Estimates, from a fitted model

Similarly, the ML-estimated fundamental band gap of Rb3AlP2 is 1.9 electron volts. Similarly, the ML-estimated fundamental band gap of Fe2.96Pt0.04P2O8 is 1.7 electron volts. Similarly, the ML-estimated fundamental band gap of K2In3AgS6 (C2/c) is 2.0 electron volts. Similarly, the ML-estimated fundamental band gap of Ca2YPO6 is 7.9 electron volts. Similarly, the ML-estimated fundamental band gap of Rb2IrC2 is 1.7 electron volts. Similarly, the ML-estimated fundamental band gap of Cu2Mg(PS4)2 is 2.2 electron volts. Similarly, the ML-estimated fundamental band gap of Ga0.832Al0.168As0.1Sb0.9 is 0.63 electron volts. Similarly, the ML-estimated fundamental band gap of FeS2O2.76N0.24 is 2.8 electron volts.